1. MoCu2O6(131) [C2/m, No. 12], from the bulk band edges: ML-r2SCAN+rVV10 ionization potential 7.3 eV
2. Mo2InS4(100) [P-1, No. 2], from the bulk band edges: ML-r²SCAN ionization potential 4.8 eV